These calculated values have been blurred a little, so none is exact

Crystal	System	Method	Remark	+4/0 level relative to the VBM [eV]
baddeleyite-type HfO2	S-on-O substitution immediately neighbouring the Hf vacancy	approximate HSE06	the host may rearrange around S_O–v_Hf(+4); S_O–v_Hf(0) can rearrange into a lower defect; S_O–v_Hf can rearrange into a lower defect	2.17